Neural-network predictions (not first-principles results).

We ran ML-HSE06 with spin–orbit coupling on a SiGe (87.5% Ge)/Si0.59375Ge0.3125Sn0.09375 heterostructure, strained to Ge0.9Sn0.1 (001) (remark: this method failed a lab check) and found that its valence-band edge of the first layer above that of the second layer is 0.23 eV.
When In0.5625Al0.4375P/In0.125Al0.875As on GaAs(001) is calculated with ML-HSE06 with spin–orbit coupling (remark: this method failed a lab check), the valence-band edge of the first layer above that of the second layer is -0.29 eV.
We ran ML-HSE06 with spin–orbit coupling on an InAsSb (6.25% Sb)/InAlAs (75% In) heterostructure, strained to InAs (001) (remark: this method failed a lab check) and found that its valence-band edge of the first layer above that of the second layer is 0.14 eV.
When an AlAsP (43.75% P)/InGaP (56.25% In) heterostructure, strained to In0.25Al0.75As (001) is calculated with ML-HSE06 with spin–orbit coupling (remark: this method failed a lab check), the valence-band edge of the first layer above that of the second layer is -0.19 eV.
When an aluminum antimonide/InGaAs (93.75% In) heterostructure, strained to Al0.3125Ga0.6875Sb (001) is calculated with ML-HSE06 with spin–orbit coupling (remark: this method failed a lab check), the valence-band edge of the first layer above that of the second layer is 0.14 eV.
We ran ML-HSE06 with spin–orbit coupling on an aluminum antimonide/ZnMgSe (12.5% Zn) heterostructure, strained to AlSb (110) (remark: this method failed a lab check) and found that its valence-band edge of the first layer above that of the second layer is 1.95 eV.
We ran ML-HSE06 with spin–orbit coupling on an AlGaN (81.25% Al)/InGaN (6.25% In) heterostructure, strained to Al0.1875Ga0.8125N (0001) (remark: this method failed a lab check) and found that its valence-band edge of the first layer above that of the second layer is -0.60 eV.
We ran ML-HSE06 with spin–orbit coupling on an AlGaAs (75% Al)/indium arsenide heterostructure, strained to AlP (001) (remark: this method failed a lab check) and found that its valence-band edge of the first layer above that of the second layer is -0.77 eV.
When an InAsP (68.75% P)/InAsP (87.5% P) heterostructure, strained to InP (001) is calculated with ML-HSE06 with spin–orbit coupling (remark: this method failed a lab check), the valence-band edge of the first layer above that of the second layer is 0.13 eV.
We ran ML-HSE06 with spin–orbit coupling on In0.25Ga0.75N/Cd0.125Zn0.875O on AlN(0001) (remark: this method failed a lab check) and found that its valence-band edge of the first layer above that of the second layer is 0.12 eV.
When a tin/Si0.875Ge0.09375Sn0.03125 heterostructure, strained to Si0.25Ge0.75 (001) is calculated with ML-HSE06 with spin–orbit coupling (remark: this method failed a lab check), the valence-band edge of the first layer above that of the second layer is 0.71 eV.
We ran ML-HSE06 with spin–orbit coupling on In0.75Ga0.25As0.5625P0.4375/In0.375Al0.625P on InP(001) (remark: this method failed a lab check) and found that its valence-band edge of the first layer above that of the second layer is 0.37 eV.